Machine-learning estimates, not calculations

* beta-Si3N4, B_Si substitutional defect in the first coordination shell of one Zn atom in place of a host Si atom: estimated HSE06 charge-conserving binding energy for B_Si(-1) + Zn_Si(-1) → B_Si–Zn_Si(-2) -0.03 eV
* 4H-SiC, S_C substitutional defect adjacent to the F-on-C substitution: surrogate HSE06 binding energy of the complex formed via F_C(+1) + S_C(+1) → F_C–S_C(+2) 0.89 eV
* α-quartz SiO2, substitutional As on the Si site and one Cu atom in an interstitial position side by side: surrogate HSE06 binding energy, neutral complex from neutral partners 4.34 eV
* Hf0.5Zr0.5O2 in hafnia's polar orthorhombic form, with Hf and Zr in alternate (001) planes, Cd_Zr-F_i pair: ML-HSE06 association energy for Cd_Zr(-4) + F_i(-1) → Cd_Zr–F_i(-5) 0.16 eV
* zinc-blende AlAs, Mg occupying one Al site as a nearest neighbour of Mo at a site normally held by Al: surrogate HSE06 neutral complex dissociation energy 1.59 eV
* wurtzite GaN, As on N's site next to F on N's site: estimated HSE06 energy released by the reaction As_N(0) + F_N(0) → As_N–F_N(0) 0.84 eV
* rutile GeO2 (space group P42/mnm), complex of a La atom occupying a Ge site and Si at an O site: ML-HSE06 binding energy (positive if they attract) (La_Ge(-1) + Si_O(+2) → La_Ge–Si_O(+1)) 2.06 eV
* orthorhombic Si2N2O, As_N-F_N pair: ML-predicted HSE06 binding energy in the neutral charge state 0.82 eV
* silicon, nearest-neighbor pair of a Zn_Si substitution and a Pd atom occupying a Si site: surrogate HSE06 energy lowering upon pairing, Pd_Si(0) + Zn_Si(-1) → Pd_Si–Zn_Si(-1) 1.36 eV
* rock-salt MgO, single Nb atom replacing Mg as a nearest neighbour of the Zn-on-Mg substitution: ML-estimated HSE06 fixed-charge binding energy for Nb_Mg(+2) + Zn_Mg(0) → Nb_Mg–Zn_Mg(+2) 0.22 eV
* cubic InP (space group F-43m), B_In-V_In pair: ML-predicted HSE06 binding energy (positive if they attract) (B_In(0) + v_In(0) → B_In–v_In(0)) 0.16 eV
* bulk 2H-WSe2, interstitial C next to interstitial Cu: ML-predicted HSE06 binding energy when E_F lies at mid-gap 0.27 eV